Surrogate-model predictions

According to estimated HSE06, Se(i) carrying total charge +2 in rhombohedral YOF has a migration enthalpy of 1.57 eV. At the ML-estimated HSE06 level, interstitial Se atoms carrying total charge +4 in HfZrO4 (Pc) (ordered ferroelectric) shows a hopping barrier for long-range diffusion of 2.14 eV. According to ML-r2SCAN, Ag_int [+2] in wurtzite GaN has a migration enthalpy of 0.81 eV. According to ML-estimated HSE06, the Br interstitial [+1] in LiTaO3 (R3c) (rhombohedral) has a migration barrier of 1.1 eV. At the estimated DFT (r2SCAN) level, vanadium diffusing interstitially in BAs (F-43m) (zinc-blende, singly positive) shows a migration barrier of 2.36 eV. According to surrogate HSE06, migration of interstitial bismuth in La2O3 (P-3m1) (hexagonal, charge -1) has a migration barrier of 0.84 eV. According to surrogate HSE06, the +2 state of mobile interstitial Si in HfO2 (P21/c) (monoclinic) has a hopping barrier for long-range diffusion of 2.66 eV. At the ML-estimated HSE06 level, Sb migration by the interstitial mechanism in AlN (P63mc) (wurtzite, charge +3) shows a kinetic barrier to long-range diffusion of 2.05 eV. According to ML-estimated r2SCAN, the Ag_Ti-V_Ti pair [-6] in TiO2 (rutile) has a long-range migration barrier of 1.67 eV. According to estimated r2SCAN, Si migration by the interstitial mechanism in GaSb (F-43m) (zinc-blende, charge -2) has an activation energy for migration of 0.91 eV. At the ML-predicted r2SCAN level, interstitial Co atoms, q = +1 in tetragonal ZrO2 shows a hopping barrier for long-range diffusion of 2 eV. According to ML-r2SCAN, P atom at an interstitial site, q = +3 in HfSiO4 (I41/amd) (zircon-type) has an energy barrier for diffusion (excluding formation) of 2.04 eV. According to ML-r2SCAN, vacancy-mediated Ta_C (V_C partner) in charge state -1 in SiC (3C) has a hopping barrier for long-range diffusion of 5.05 eV. At the ML-estimated r2SCAN level, As_Se with a neighbouring V_Se with charge +1 in ZnSe (zinc-blende) shows a kinetic barrier to long-range diffusion of 1.67 eV. At the estimated HSE06 level, In_int in charge state +1 in SrTiO3 (I4/mcm) (tetragonal) shows an energy barrier for diffusion (excluding formation) of 1.02 eV. According to ML-estimated HSE06, interstitial S diffusion in SnO (P4/nmm) (tetragonal, charge -2) has an activation energy for migration of 0.44 eV.